Estimated by a model fitted to DFT

Within estimated HSE06, the Sc_Al-Y_Al complex in wurtzite AlN [P63mc] is found to have a binding energy (positive if they attract) (Fermi level at the valence band's top) of 0 eV.
A nearest-neighbor pair of interstitial Li and Li substituting for Hf in monoclinic HfO2 was studied in ML-estimated HSE06, where its fixed-charge binding energy (q = +1) equals 0.87 eV.
A nearest-neighbor pair of substitutional Se on the P sublattice and a K atom occupying a Ga site in zinc-blende GaP was studied in ML-estimated HSE06, where its binding energy (positive if they attract) (K_Ga(-1) + Se_P(+1) → K_Ga–Se_P(0)) equals 0.8 eV.
Se(i) with charge -2 in GaSb (zinc-blende) was studied in surrogate HSE06, where its migration energy equals 1.19 eV.
Within surrogate HSE06, a pair made of an interstitial vanadium atom and an Y self-interstitial in C-type Y₂O₃ (remark: shallow levels aren't counted) is found to have an E_CBM - E(+4/+3) of 2.06 eV.
Within surrogate HSE06, the Na_La-P_La complex in hexagonal La2O3 (remark: shallow levels aren't counted) is found to have a ε(-2/-4) referenced to the valence band edge of 4.55 eV.
Within surrogate HSE06, a single S atom replacing O immediately neighbouring the Ta-on-Ga substitution in β-Ga2O3 (remark: shallow levels aren't counted) is found to have a +4/+2 thermodynamic level below the CBM of 3.08 eV.
Within ML-predicted HSE06, the -2 state of C on interstitial sites in zircon, ZrSiO4 is found to have a diffusion barrier of 1.3 eV.
Within ML-estimated HSE06, Sn on the C site beside substitutional F on the C sublattice in 4H-SiC is found to have a binding energy (positive if they attract) (F_C(+1) + Sn_C(0) → F_C–Sn_C(+1)) of 1.52 eV.
Within surrogate HSE06, the 1NN complex of a single Cl atom replacing O with P occupying one O site in MgO [Fm-3m] (remark: shallow levels aren't counted) is found to have a ε(+6/+4) measured down from the conduction band edge of 6.37 eV.
Within ML-estimated r2SCAN, In(Mo) diffusing via V(Mo) in bcc Mo is found to have a migration barrier of 1.69 eV.
Within ML-predicted HSE06, a complex of Fe at a Si site and S in place of one O atom in sinoite (Si2N2O) (remark: shallow levels aren't counted) is found to have a +2/+1 charge-state transition energy above the VBM of 0.49 eV.
Ti migration by the interstitial mechanism in Si [Fd-3m] (diamond-cubic, charge +2) was studied in surrogate r2SCAN, where its activation energy for migration equals 1.52 eV.
Within ML-predicted HSE06, Ge on Be's site next to Ni on Be's site in wurtzite BeO (remark: shallow levels aren't counted) is found to have a thermodynamic charge transition level (-1/-2) from the valence band of 7.1 eV.
Interstitial Cu with a single Ge vacancy as its nearest neighbour in germanium was studied in ML-predicted HSE06, where its binding energy of the complex formed via v_Ge(-1) + Cu_i(+1) → v_Ge–Cu_i(0) equals 1.17 eV.
P on Si's site next to S on O's site in alpha-quartz SiO2 [P3221] was studied in surrogate HSE06, where its binding energy in the neutral charge state equals 0.74 eV.
Within surrogate HSE06, the Cl-on-C substitution and interstitial Li side by side in diamond (C) (remark: shallow levels aren't counted) is found to have a thermodynamic -1/-2 level above the valence band of 5.13 eV.
Within ML-HSE06, a complex of an extra, interstitial C atom and interstitial Co in alpha-Al2O3 [R-3c] (remark: shallow levels aren't counted) is found to have a depth of the +3/+2 level below the CBM of 5.49 eV.
Ag on Hf's site next to Fe on Si's site in zircon-type HfSiO4 was studied in ML-HSE06, where its stabilization energy of the pair in Ag_Hf(-2) + Fe_Si(-1) → Ag_Hf–Fe_Si(-3) equals 0.17 eV.
A vacancy on the In site beside N on the P site in zinc-blende InP was studied in estimated HSE06 (remark: shallow levels aren't counted), where its -2/-3 level relative to the VBM equals 0.99 eV.
Within estimated r²SCAN, vanadium diffusing interstitially in zincblende AlAs [#216] (neutral charge state) is found to have a migration barrier of 1.49 eV.
Within surrogate HSE06, a complex of a single Fe atom replacing B and one In atom in place of a host B atom at nearest-neighbour separation in cubic BN is found to have a fixed-charge binding energy (q = 0) of 0.07 eV.
Within ML-HSE06, Mg at a site normally held by W adjacent to Hf occupying one W site in bulk 2H-WSe2 (remark: shallow levels aren't counted) is found to have a ε(-1/-2) − E_V of 0.74 eV.
The Cl_S-In_Zn complex in cubic ZnS was studied in ML-predicted HSE06 (remark: shallow levels aren't counted), where its position of the +2/+1 level above the VBM equals 2.47 eV.
The Sb-on-Si substitution in the first coordination shell of La substituting for Si in β-Si3N4 was studied in estimated HSE06, where its neutral binding energy equals 3.62 eV.
Within surrogate HSE06, Sn on the Mo sublattice in the first coordination shell of O on the S sublattice in 2H-MoS2 is found to have a binding energy (Fermi level at the valence band's top) of 0.25 eV.
The nearest-neighbour pair of Ca occupying one Zn site and Ta on the Zn sublattice in InGaZnO4 [P2/m] (an ordered alloy) was studied in ML-predicted HSE06, where its charge-neutral pair binding energy equals 0.13 eV.
Within surrogate HSE06, Mg at a site normally held by Ti adjacent to an interstitial Li atom in anatase TiO2 is found to have a binding energy (attraction positive) for Mg_Ti(-2) + Li_i(+1) → Mg_Ti–Li_i(-1) of 0.35 eV.
B substituting for In paired with Mo substituting for In in CuAu-type InGaAs2 (an ordered alloy) was studied in estimated HSE06, where its neutral complex dissociation energy equals -0.02 eV.
Within surrogate HSE06, a defect pair of a nitrogen substitutional on oxygen and an interstitial vanadium atom in monoclinic ZrO2 [No. 14] is found to have an E_b for (N_O-vanadium_i)^+7 from N_O^+4 + vanadium_i^+3 (energy released on pairing) of -1.49 eV.
Al on Sr's site next to Zn on Sr's site in tetragonal SrTiO3 was studied in ML-estimated HSE06, where its binding energy when E_F lies at the conduction band's bottom equals 0.15 eV.
Within ML-HSE06, one Mn atom in an interstitial position and an interstitial H atom on neighbouring sites in wurtzite ZnO [P63mc] (remark: shallow levels aren't counted) is found to have a ε(+1/0) − E_V of 2.53 eV.